Surrogate-model predictions

## Fm-3m LaSb(100) on I-4 BPO4(100)
estimated r²SCAN+rVV10 results
remark: this method failed a lab check: work of separation
work of separation: 0.4 J/m²

## Ti₂InN(101̄0) [P6₃/mmc] deposited on HfSiO₄(110) [I4₁/amd]
estimated r²SCAN+rVV10 results
remark: this method failed a lab check: work of separation
work of separation: 0.9 J/m²

## P4/mmm MnPt(101) on P4/mmm CoPt(001)
estimated r²SCAN+rVV10 results
work of separation: 4.1 J/m²

## TiN(001) on ZnGa2O4(001) (spinel structure)
estimated r²SCAN+rVV10 results
remark: this method failed a lab check: a work of adhesion's change between two substrates
work of separation: 2.1 J/m²

## Ni₃P(101) [I4̄] deposited on V(110) [Im3̄m]
estimated r²SCAN+rVV10 results
work of separation: 4.7 J/m²

## I4/mmm TiAl3(001) on Immm V3B4(001)
estimated r²SCAN+rVV10 results
work of separation: 4.1 J/m²

## I-4 Zr3Te(110) on P6/mmm LaCu2(10-11)
estimated r²SCAN+rVV10 results
work of separation: 2.8 J/m²

## CaTi₂O₄(001) [Cmcm] deposited on SiC₂N₄(100) [Pn3̄m]
estimated r²SCAN+rVV10 results
remark: this method failed a lab check: work of separation
work of separation: 2 J/m²

## Pd(111) [Fm3̄m] deposited on Cu₂MgSiS₄(010) [Pmn2₁]
estimated r²SCAN+rVV10 results
remark: this method failed a lab check: work of separation
work of separation: 1.4 J/m²

## Im-3m K(110) on P63/mmc Dy(0001)
estimated r²SCAN+rVV10 results
work of separation: 0.7 J/m²

## film of CuAu(101) on Nb₂O₅(110)
estimated r²SCAN+rVV10 results
remark: this method failed a lab check: a work of adhesion's change between two substrates
work of separation: 0.8 J/m²

## film of CuAu(101) on PbO(001)
estimated r²SCAN+rVV10 results
remark: this method failed a lab check: a work of adhesion's change between two substrates
work of separation: 0.8 J/m²

## Rh(111) [Fm3̄m] deposited on V₃Sb(100) [Pm3̄n]
estimated r²SCAN+rVV10 results
work of separation: 4.7 J/m²

## Fm-3m Pt(111) on I-42m Zr3GeO8(101)
estimated r²SCAN+rVV10 results
remark: this method failed a lab check: work of separation
work of separation: 1.6 J/m²

## TiSb₂(101) [I4/mcm] deposited on V₂C(010) [Pbcn]
estimated r²SCAN+rVV10 results
work of separation: 3.1 J/m²

## Co₂AlSi₂(011̄1) [P3̄m1] deposited on Au(100) [Fm3̄m]
estimated r²SCAN+rVV10 results
work of separation: 2.6 J/m²

## Pm-3m TaIr3(111) on Pm-3m PrMg(110)
estimated r²SCAN+rVV10 results
work of separation: 3.5 J/m²

## YZn(100) [Pm3̄m] deposited on FePt(001) [P4/mmm]
estimated r²SCAN+rVV10 results
work of separation: 3.8 J/m²

## P63/mmc Ti2AlN(0001) on Pnnm NiSb2(010)
estimated r²SCAN+rVV10 results
work of separation: 3 J/m²

## PrCd(111) [Pm3̄m] deposited on ZrH₂(101) [I4/mmm]
estimated r²SCAN+rVV10 results
work of separation: 1.5 J/m²

## CuGaO₂(011̄2) [R3̄m] deposited on PbZrO₃(001) [Pbam]
estimated r²SCAN+rVV10 results
work of separation: 1.6 J/m²

## Nb₅Si₃(110) [I4/mcm] deposited on BaTe₂(112) [I4/mcm]
estimated r²SCAN+rVV10 results
remark: this method failed a lab check: work of separation
work of separation: 2.4 J/m²

## R-3m B13C2(0001) on Fm-3m Al(100)
estimated r²SCAN+rVV10 results
work of separation: 3.1 J/m²

## Fd-3m PrMg2(110) on Fm-3m Ir(100)
estimated r²SCAN+rVV10 results
work of separation: 4.4 J/m²